According to ML-r2SCAN, AlMoBiO<sub>6</sub> (space group P-31c) has a CB1–CB2 separation within the CBM spin channel of 0.28 eV.
According to ML-r2SCAN, Ra<sub>7</sub>CdIr<sub>2</sub>O<sub>12</sub> (space group R32) has a CB1–CB2 separation within the CBM spin channel of 0.04 eV.